These calculated values have been blurred a little, so none is exact

Crystal  Space group  System  Functional  Remark  Result
zinc-blende InP  -  one Se atom in place of a host P atom and a single H interstitial side by side  approximate HSE06  -  +2/0 thermodynamic level below the CBM 0.54 eV
CdTe  F-43m  interstitially diffusing Ni in the 0 charge state, zinc-blende  approximate HSE06  The lowest form's or the saddle's largest moves, in the smaller cell and then in HSE06, add up to over 0.8 Å, so HSE06's value is less sure  migration enthalpy (in all three dimensions) 0.54 eV
polar orthorhombic HfO2  -  Sr on Hf's site next to Y on Hf's site  approximate HSE06  -  binding energy of the complex formed via Sr_Hf(0) + Y_Hf(-1) → Sr_Hf–Y_Hf(-1) 0.35 eV
rutile TiO2  -  V_O-H_i complex  approximate HSE06  sensitive to the host's soft mode; the atom fills the vacancy  binding energy evaluated at the host's own trapped electron's level 0.93 eV
wurtzite AlN  -  Ga on Al's site next to Hf on Al's site  approximate HSE06  -  pair binding energy at total charge -1 0.28 eV
4H-SiC  P63mc  1NN complex of a single O interstitial with substitutional Mg on the Si site  approximate HSE06  -  binding energy associated with Mg_Si(0) + O_i(0) → Mg_Si–O_i(0) 2.16 eV
bixbyite Sc2O3  -  substitutional N on the O sublattice next to a vacancy on the O site  approximate HSE06  -  pair binding energy at total charge -1 0.01 eV
β-Ga2O3  C2/m  H atom at an interstitial site paired with an O_i interstitial  approximate HSE06  -  charge-conserving binding energy for H_i(+1) + O_i(0) → H_i–O_i(+1) 0.46 eV
monoclinic ZrO2  P21/c  Ge on Zr's site next to N on O's site  approximate HSE06  the host may rearrange around N_O(+3)  defect-pair binding energy for Ge_Zr(0) + N_O(+3) → Ge_Zr–N_O(+3) 2.56 eV
Hf0.5Zr0.5O2 in hafnia's polar orthorhombic form, with Hf and Zr in alternate (001) planes  -  La on Hf's site next to Ti on Hf's site  approximate HSE06  -  location of ε(0/-1) above the valence band edge 0.73 eV
silicon  -  Ge_Si substitution paired with an O atom at an interstitial site  approximate HSE06  -  binding energy (Fermi level at the valence band's top) -0.32 eV
wurtzite GaN  P63mc  Ca_Ga-Li_Ga complex  approximate HSE06  -  fixed-charge binding energy for Ca_Ga(-1) + Li_Ga(-1) → Ca_Ga–Li_Ga(-2) -0.09 eV
MoS2  P63/mmc  Ru_i^0, bulk 2H  approximate r2SCAN  At the highest saddle the closed shell isn't the lowest electronic state; If the spin changes on the way, to 2 unpaired electrons, the barrier in r2SCAN could be as low as 0.87 eV; If the spin changes on the way, to 2 unpaired electrons, the barrier in HSE06 could be as low as 0.78 eV  kinetic barrier to long-range diffusion (within the (0 0 1) plane) 1.14 eV
α-Al2O3  -  Cl on O's site next to F on O's site  approximate HSE06  a lower state of Cl_O–F_O(+3) may be missing  energy of the +3/+2 transition above the valence band top 0.35 eV
diamond  -  Be on C's site next to interstitial C  approximate HSE06  -  energy lowering upon pairing, Be_C(-2) + C_i(0) → Be_C–C_i(-2) 0.34 eV
crystalline InGaZnO4, with Ga and Zn ordered in rows  -  first-neighbour pair formed by a single In vacancy and substitutional Li on the Zn site  approximate HSE06  Li_Zn–v_In(0) can rearrange into a lower defect; the host may rearrange around Li_Zn–v_In(0); the host may rearrange around Li_Zn–v_In(-1); Li_Zn–v_In can rearrange into a lower defect  position of the 0/-1 level above the VBM 0.7 eV
ZB GaAs  -  nearest-neighbor pair of a Cu_Ga substitution and substitutional Be on the Ga sublattice  approximate HSE06  -  energy lowering upon pairing, Be_Ga(-1) + Cu_Ga(-1) → Be_Ga–Cu_Ga(-2) 0.08 eV
TiN  -  C on N moving with a neighbouring V_N, rock-salt  approximate r2SCAN  -  kinetic barrier to long-range diffusion (in all three dimensions) 4.48 eV
α-quartz SiO2  -  Sn_Si substitutional defect with one H atom in an interstitial position as its nearest neighbour  approximate HSE06  -  reaction energy gain for Sn_Si(0) + H_i(+1) → Sn_Si–H_i(+1) 0.5 eV
wurtzite BeO  -  lithium on the beryllium site next to an extra, interstitial hydrogen atom  approximate HSE06  -  CBM-referenced depth of ε(+1/0) 9.13 eV
2H-WS2  P63/mmc  interstitial H atom adjacent to Nb on the W sublattice  approximate HSE06  -  charge-neutral pair binding energy 1.75 eV
zinc telluride  F-43m, No. 216  interstitial vanadium diffusion, zinc-blende, doubly positive, unpaired electrons: 3  approximate DFT-r2SCAN  The search reached its limit of time before it had tried every likely hop, so a lower path is likelier than usual  energy barrier for three-dimensional migration 1.04 eV
sphalerite (ZnS)  -  complex of a V_S vacancy and a V_Zn vacancy  approximate HSE06  -  pair binding energy at total charge -2 0.76 eV
tetragonal SrTiO3  -  Al_Ti-Mg_Ti complex  approximate HSE06  sensitive to the host's soft mode; the perfect host can distort, which the reference lacks; the host may rearrange around Al_Ti–Mg_Ti(0); the host may rearrange around Mg_Ti(0)  fixed-charge binding energy (q = 0) 0.51 eV
h-BN  -  Si at a site normally held by B immediately neighbouring a single B atom replacing N  approximate HSE06  -  binding energy (attraction positive) for B_N(0) + Si_B(+1) → B_N–Si_B(+1) 0.92 eV
beta-Si3N4  P63/m  extra, interstitial oxygen atom beside a C_Si substitution  approximate HSE06  C_Si–O_i(-4) can rearrange into a lower defect; some electrons of C_Si–O_i(-4) may be the host's own; C_Si–O_i(-4) may not be converged; some electrons of C_Si–O_i(-6) may be the host's own; C_Si–O_i(-6) may not be converged; C_Si–O_i can rearrange into a lower defect  transition level below conduction band (-4/-6) 0.42 eV
bixbyite In2O3  -  Al on In's site next to Al on In's site  approximate HSE06  -  location of ε(+1/0) above the valence band edge 0.74 eV
TiSi2  Fddd  Ta substituting Ti and migrating via a Ti vacancy, C54  approximate r2SCAN  -  rate-limiting migration barrier (in all three dimensions) 5.4 eV
HfSiO4  I41/amd  F_O + V_O complex, q = +1, zircon-type  approximate HSE06  -  migration barrier (in all three dimensions) 4.54 eV
Si2N2O  -  interstitial Ta atoms in charge state +2, orthorhombic, unpaired electrons: 3  approximate HSE06  -  energy barrier for diffusion (excluding formation) (along [0 0 1]) 0.91 eV
ZnO  P63mc  migration of interstitial tin, wurtzite, charge +4  approximate r2SCAN  r2SCAN's barrier changed by +0.32 eV from the smaller supercell to the larger, so it may not be converged in the cell's size; In r2SCAN another form that isn't compact lies up to 0.3 eV below the one that the barrier counts from  diffusion barrier (within the (0 0 1) plane) 2.04 eV
zircon, ZrSiO4  -  Y_Zr substitutional defect and substitutional F on the O site on neighbouring sites  approximate HSE06  -  ε(+1/0) above the valence band maximum 0.29 eV